Surrogate-model predictions for real and hypothetical materials.

Within ML-r2SCAN shifted to the HSE06 gap, Zn3MgTe4 in I-42m, No. 121 is found to have a direct-transition absorption onset at α = 10 × 10⁴ cm⁻¹ of 3.41 eV. Within ML-r2SCAN shifted to the HSE06 gap, AuLaBaS3 in Cmcm, No. 63 is found to have a direct-transition absorption onset at α = 10 × 10⁴ cm⁻¹ of 3.53 eV. CdScS2Cl in Pnma, No. 62 was studied in ML-r2SCAN shifted to the HSE06 gap + spin-orbit coupling, where its direct-transition absorption onset at α = 10 × 10⁴ cm⁻¹ equals 3.49 eV. rubidium magnesium chloride (RbMgCl3) in Pnma, No. 62 was studied in ML-r2SCAN shifted to the HSE06 gap, where its direct-transition absorption onset at α = 10 × 10⁴ cm⁻¹ equals 7.53 eV. Within ML-r2SCAN shifted to the HSE06 gap, TcLi6O6 in R-3, No. 148 is found to have a direct-transition absorption onset at α = 10 × 10⁴ cm⁻¹ of 1.60 eV. ZrK2Rb2Po4 in P-4, No. 81 was studied in ML-r2SCAN shifted to the HSE06 gap, where its direct-transition absorption onset at α = 10 × 10⁴ cm⁻¹ equals 2.52 eV. C10H17N3O5 in P-1, No. 2 was studied in ML-r2SCAN+rVV10 shifted to the HSE06 gap, where its direct-transition absorption onset at α = 10 × 10⁴ cm⁻¹ equals 5.07 eV. AuLi3S2 in R-3c, No. 167 was studied in ML-r2SCAN shifted to the HSE06 gap, where its direct-transition absorption onset at α = 10 × 10⁴ cm⁻¹ equals 4.14 eV. RuK2F6 in P42/mnm, No. 136 was studied in ML-r2SCAN shifted to the HSE06 gap, where its direct-transition absorption onset at α = 10 × 10⁴ cm⁻¹ equals 6.64 eV. Within ML-r2SCAN+rVV10 shifted to the HSE06 gap, Li2Sr2AsP in P-6m2 is found to have a direct-transition absorption onset at α = 10 × 10⁴ cm⁻¹ of 2.59 eV. Within ML-r2SCAN shifted to the HSE06 gap, LiSiF7 in P21/c, No. 14 is found to have a direct-transition absorption onset at α = 10 × 10⁴ cm⁻¹ of 7.49 eV. Within ML-r2SCAN+rVV10 shifted to the HSE06 gap, InCe7K31Ge7As9 in P-1, No. 2 is found to have a direct-transition absorption onset at α = 10 × 10⁴ cm⁻¹ of 1.50 eV.